Machine-learning estimates, not calculations

| Crystal | Symmetry | System | Method | Result |
|---|---|---|---|---|
| diamond cubic Si | Fd-3m | Fe_i-Si_i pair | ML-HSE06 | stabilization energy of the pair in Fe_i(0) + Si_i(0) → Fe_i–Si_i(0) 1.55 eV |
| monoclinic HfO2 | - | interstitial Cu next to interstitial O | ML-HSE06 | charge-neutral pair binding energy 3.91 eV |
| β-Si3N4 | - | nearest-neighbor pair of interstitial carbon and manganese at a silicon site | ML-HSE06 | charge-conserving binding energy for Mn_Si(-1) + C_i(0) → Mn_Si–C_i(-1) 1.74 eV |
| hexagonal BN | - | Ca occupying one B site next to In substituting for B | surrogate HSE06 | association energy for Ca_B(+1) + In_B(0) → Ca_B–In_B(+1) 1.31 eV |
| magnesia (MgO) | - | complex of a zirconium-for-magnesium substitution and vanadium in an interstitial position | estimated hybrid DFT (HSE06) | binding energy (positive if they attract) (between neutral defects) 1.19 eV |
| beta-Ga2O3 | C2/m | one Ge atom in place of a host Ga atom and an interstitial Cl atom side by side | ML-predicted HSE06 | energy lowering upon pairing, Ge_Ga(+1) + Cl_i(+1) → Ge_Ga–Cl_i(+2) -0.46 eV |
| CuAu-I ordered InGaAs2 | P-4m2 | Ni_In-V_In pair, an ordered alloy | ML-HSE06 | Fermi-level-dependent binding energy at the conduction band's bottom -0.21 eV |
| orthorhombic Si2N2O | - | complex of the Cu_Si substitutional defect and F substituting for N at nearest-neighbour separation | surrogate HSE06 | binding energy for Cu_Si(-2) + F_N(+2) → Cu_Si–F_N(0) 3.92 eV |
| zinc-blende AlAs | F-43m | Sn_Al-Ti_Al pair | surrogate HSE06 | binding energy (positive if they attract) (Sn_Al(+1) + Ti_Al(+1) → Sn_Al–Ti_Al(+2)) -0.27 eV |
| hexagonal La2O3 | - | Ga at a site normally held by La paired with In substituting for La at nearest-neighbour distance | surrogate HSE06 | binding energy of the neutral pair 0.25 eV |
| α-quartz SiO2 | - | B_Si-I_O pair | ML-estimated HSE06 | binding energy for E_F pinned at mid-gap 2.57 eV |
| zircon-type ZrSiO4 | - | first-neighbour pair formed by the Co interstitial and the Re-on-Si substitution | ML-predicted HSE06 | reaction energy gain for Re_Si(+3) + Co_i(+3) → Re_Si–Co_i(+6) -2.37 eV |
| wurtzite BeO | - | complex of Se replacing an O atom and a Ta_Be substitution | surrogate HSE06 | fixed-charge binding energy (q = +1) 1.02 eV |
| α-Al2O3 | - | Ag on Al's site next to Ba on Al's site | ML-estimated HSE06 | Fermi-level-dependent binding energy at mid-gap -0.41 eV |
| c-BAs | - | first-neighbour pair formed by one Sc atom in place of a host B atom and substitutional Se on the As site | ML-predicted HSE06 | defect-pair binding energy for Sc_B(0) + Se_As(+1) → Sc_B–Se_As(+1) 0.47 eV |
| rutile SnO2 | - | nearest-neighbor pair of Zr substituting for Sn and As in place of one O atom | ML-HSE06 | reaction energy gain for As_O(+5) + Zr_Sn(0) → As_O–Zr_Sn(+5) 0.63 eV |
| monoclinic ZrO2 | - | single Ba atom replacing Zr as a nearest neighbour of Lu at a site normally held by Zr | surrogate HSE06 | binding energy (positive if they attract) (Ba_Zr(+1) + Lu_Zr(-1) → Ba_Zr–Lu_Zr(0)) 0.51 eV |
| wurtzite AlN | P63mc | Se occupying one N site and one Ga atom in place of a host N atom side by side | ML-estimated HSE06 | binding energy with the Fermi level at the valence band's top -1.35 eV |
| 4H-SiC | P63mc | boron substituting for silicon next to gallium in place of one carbon atom | ML-HSE06 | binding energy (positive if they attract) (Fermi level at the valence band's top) 2.4 eV |
| diamond | - | Al replacing a C atom paired with a Ni atom at an interstitial site | surrogate HSE06 | binding energy (positive if they attract) (between neutral defects) 3.29 eV |
| crystalline InGaZnO4, with Ga and Zn ordered in rows | - | 1NN complex of one Ta atom in place of a host In atom with one F atom in an interstitial position | ML-estimated HSE06 | binding energy (positive if they attract) (Ta_In(+2) + F_i(-1) → Ta_In–F_i(+1)) 0.84 eV |
| zinc-blende InP | - | one Cl atom in place of a host P atom and substitutional O on the P site on neighbouring sites | estimated HSE06 | binding energy at E_F = mid-gap -0.24 eV |
| wurtzite GaN | P63mc | single Ba atom replacing Ga in the first coordination shell of Na on the Ga sublattice | ML-HSE06 | binding energy (attraction positive) for Ba_Ga(-1) + Na_Ga(-1) → Ba_Ga–Na_Ga(-2) 0.45 eV |
| zinc-blende GaAs | - | nearest-neighbor pair of Y on the Ga site and As in place of one Ga atom | surrogate HSE06 | fixed-charge binding energy for As_Ga(0) + Y_Ga(0) → As_Ga–Y_Ga(0) 0.2 eV |
| sphalerite-type CdTe | - | Ca_Cd substitutional defect adjacent to H at an interstitial site | ML-estimated HSE06 | binding energy of the complex formed via Ca_Cd(0) + H_i(+1) → Ca_Cd–H_i(+1) 0.21 eV |
| cuprite (Cu2O) | - | Si at a site normally held by O and the H_i defect on neighbouring sites | ML-HSE06 | binding energy (positive if they attract) (between neutral defects) 0.18 eV |
| zincite (ZnO) | - | interstitial Zn beside a Ta_Zn substitution | estimated HSE06 | binding energy at E_F = the valence band's top -2.31 eV |
| fluorite CeO2 | - | hydrogen interstitial beside silicon in place of one oxygen atom | ML-HSE06 | pair binding energy for a Fermi level at mid-gap -0.04 eV |
| tetragonal SrTiO3 | I4/mcm | Cu at a site normally held by Sr immediately neighbouring Al occupying one Ti site | ML-HSE06 | binding energy (positive if they attract) (Fermi level at mid-gap) 0 eV |
| bulk 2H-WS2 | - | Ti on the W sublattice with Ta occupying one W site as its nearest neighbour | estimated HSE06 | complex binding energy for total charge -2 -0.57 eV |
| 2H-MoS2 | P63/mmc | Ga_Mo-V_S pair | ML-HSE06 | energy lowering upon pairing, Ga_Mo(-1) + v_S(0) → Ga_Mo–v_S(-1) 0.85 eV |
| cubic Y2O3 | Ia-3 | Ge on Y's site next to interstitial C | ML-predicted HSE06 | binding energy of the complex formed via Ge_Y(+1) + C_i(+4) → Ge_Y–C_i(+5) -0.02 eV |